Surrogate-model predictions

Calculations on a film of P-3m1 Nd2O2Se(0001) on R-3m NaYS2(0001) with estimated r2SCAN+rVV10 yield a work of separation of 0.59 J/m².

Calculations on a film of Fm-3m MnO(100) on I-4 ZnIn2Te4(100) with estimated r2SCAN+rVV10 yield a work of separation of 0.37 J/m².